Task: estimate the ML-r2SCAN+rVV10 result for C15 YNi2(100)/tetragonal LaCuOSe(100) (remark: this method failed a lab check).
Answer: ideal work of separation (W_sep) 2.02 J m-2

Q: What does ML-r2SCAN+rVV10 give for hexagonal Co(10-11)/rhombohedral Bi2Te3(0001) (remark: this method failed a lab check)?
A: The ideal work of separation (W_sep) is 1.51 J m-2.

Task: estimate the ML-r2SCAN+rVV10 result for P4/mbm RbAlF4(001) on R-3m KLuS2(0001) (remark: this method failed a lab check).
Answer: ideal work of separation (W_sep) 0.79 J m-2

Q: What does ML-r2SCAN+rVV10 give for Im-3m V(100) on R-3m AgScO2(0001) (remark: this method failed a lab check)?
A: The ideal work of separation (W_sep) is 2.84 J m-2.

Q: What does ML-r2SCAN+rVV10 give for cubic Yb(111)/fcc Co(111) (remark: this method failed a lab check)?
A: The ideal work of separation (W_sep) is 3.00 J m-2.

Q: What does ML-r2SCAN+rVV10 give for X1-La2SiO5(010)/cubic GaAs(110) (remark: this method failed a lab check)?
A: The ideal work of separation (W_sep) is 0.82 J m-2.

Q: What does ML-r2SCAN+rVV10 give for fcc Ag(111)/monoclinic Pt5Se4(001) (remark: this method failed a lab check)?
A: The ideal work of separation (W_sep) is 1.51 J m-2.

Q: What does ML-r2SCAN+rVV10 give for fcc Rh(110)/FeO(100) (Pnnm) (remark: this method failed a lab check)?
A: The ideal work of separation (W_sep) is 2.57 J m-2.

Q: What does ML-r2SCAN+rVV10 give for hexagonal NiSb(0001)/PbFCl-type LaSF(001) (remark: this method failed a lab check)?
A: The ideal work of separation (W_sep) is 1.63 J m-2.

Task: estimate the ML-r2SCAN+rVV10 result for α-CdP2(100)/perovskite YScO3(110) (remark: this method failed a lab check).
Answer: ideal work of separation (W_sep) 0.99 J m-2

Q: What does ML-r2SCAN+rVV10 give for rhombohedral PdCoO2(01-12)/monoclinic Nb2O5(100) (remark: this method failed a lab check)?
A: The ideal work of separation (W_sep) is 1.46 J m-2.

Task: estimate the ML-r2SCAN+rVV10 result for rock-salt KF(100)/hexagonal WC(10-11) (remark: this method failed a lab check).
Answer: ideal work of separation (W_sep) 0.98 J m-2

Task: estimate the ML-r2SCAN+rVV10 result for hexagonal WS2(0001)/tetragonal ZnGeAs2(100) (remark: this method failed a lab check).
Answer: ideal work of separation (W_sep) 0.30 J m-2

Q: What does ML-r2SCAN+rVV10 give for F-43m ZnS(100) on I-42d SiO2(110), fit 2 (remark: this method failed a lab check)?
A: The ideal work of separation (W_sep) is 1.51 J m-2.

Task: estimate the ML-r2SCAN+rVV10 result for cubic TbHg(100)/cubic NiAl(110) (remark: this method failed a lab check).
Answer: ideal work of separation (W_sep) 2.91 J m-2

Q: What does ML-r2SCAN+rVV10 give for rhombohedral Sr3P2O8(0001)/rhombohedral TlSbTe2(0001) (remark: this method failed a lab check)?
A: The ideal work of separation (W_sep) is 0.38 J m-2.

Task: estimate the ML-r2SCAN+rVV10 result for hexagonal TaSi2(0001)/bcc Ta(110), lattice match 3 (remark: this method failed a lab check).
Answer: ideal work of separation (W_sep) 5.17 J m-2

Q: What does ML-r2SCAN+rVV10 give for Fm-3m NaI(100) on I4/mcm CoSn2(100) (remark: this method failed a lab check)?
A: The ideal work of separation (W_sep) is 0.36 J m-2.

Q: What does ML-r2SCAN+rVV10 give for Pnma TiSi(001) on P63/mmc InGaO3(0001) (remark: this method failed a lab check)?
A: The ideal work of separation (W_sep) is 2.06 J m-2.

Task: estimate the ML-r2SCAN+rVV10 result for cubic KZnF3(100)/tetragonal Ba2TiSi2O8(100) (remark: this method failed a lab check).
Answer: ideal work of separation (W_sep) 1.08 J m-2

Task: estimate the ML-r2SCAN+rVV10 result for Pm-3m Ti3InN(100) on P3121 GeO2(10-11) (remark: this method failed a lab check).
Answer: ideal work of separation (W_sep) 3.17 J m-2

Task: estimate the ML-r2SCAN+rVV10 result for cubic PbSe(100)/tetragonal BiOCl(001) (remark: this method failed a lab check).
Answer: ideal work of separation (W_sep) 0.32 J m-2

Task: estimate the ML-r2SCAN+rVV10 result for cubic NaF(100)/C15 YPt2(111) (remark: this method failed a lab check).
Answer: ideal work of separation (W_sep) 0.91 J m-2

Q: What does ML-r2SCAN+rVV10 give for cubic NiAl(110)/tetragonal Ti5Se4(100) (remark: this method failed a lab check)?
A: The ideal work of separation (W_sep) is 1.06 J m-2.

Task: estimate the ML-r2SCAN+rVV10 result for trigonal La2O3(0001)/antiperovskite K3AuO(110) (remark: this method failed a lab check).
Answer: ideal work of separation (W_sep) 0.44 J m-2

Task: estimate the ML-r2SCAN+rVV10 result for hexagonal Tc(0001)/tetragonal LaOF(001) (remark: this method failed a lab check).
Answer: ideal work of separation (W_sep) 1.16 J m-2

Q: What does ML-r2SCAN+rVV10 give for tetragonal Na3PaF8(001)/cubic GaAs(110) (remark: this method failed a lab check)?
A: The ideal work of separation (W_sep) is 0.18 J m-2.

Task: estimate the ML-r2SCAN+rVV10 result for Fd-3m ZnAl2S4(111) on Fm-3m Cu(111) (remark: this method failed a lab check).
Answer: ideal work of separation (W_sep) 1.61 J m-2

Task: estimate the ML-r2SCAN+rVV10 result for tetragonal BiOI(001)/wurtzite-stannite Cu2MgSiSe4(010) (remark: this method failed a lab check).
Answer: ideal work of separation (W_sep) 0.25 J m-2

Task: estimate the ML-r2SCAN+rVV10 result for tetragonal SnO2(110)/cubic CaO(100) (remark: this method failed a lab check).
Answer: ideal work of separation (W_sep) 0.74 J m-2

Q: What does ML-r2SCAN+rVV10 give for I41/amd Mo2N(101) on I4/mmm Sr2ZrO4(001) (remark: this method failed a lab check)?
A: The ideal work of separation (W_sep) is 1.92 J m-2.

Task: estimate the ML-r2SCAN+rVV10 result for cubic CsF(100)/hexagonal K3P(10-10) (remark: this method failed a lab check).
Answer: ideal work of separation (W_sep) 0.29 J m-2